Learned estimates of DFT results for possibly hypothetical materials.

We ran ML-r²SCAN+rVV10 with HSE06 band edges on Fm-3m CaO(100) on Fd-3m Si(110), fit 2 and found that its valence-band edge of the film above that of the substrate is -2.80 eV.